compound  theory  remark  effective workfunction Φ_eff [eV]
AlSi on amorphous ZrO2 with 2 O/nm² between them  ML-DFT-r2SCAN  a learned potential made the glass; this method failed a lab check  3.65